# A fitted model's guesses for possibly hypothetical materials (not calculations)

[ML-r2SCAN meta-GGA] ordered Hf₀.₇₅Zr₀.₂₅Be (C2/c): Drude plasma frequency = 2.96 eV
[ML-r²SCAN+rVV10] Hf₃Cd₂SiTeS₂ (P2₁/c): Drude plasma frequency = 2.81 eV
[ML-r2SCAN meta-GGA] La₂YRh₄Sb₃ (P4̄m2): Drude plasma frequency = 2.50 eV
[ML-r2SCAN meta-GGA] MgAl₁₅PtAu₇ (P1): Drude plasma frequency = 5.35 eV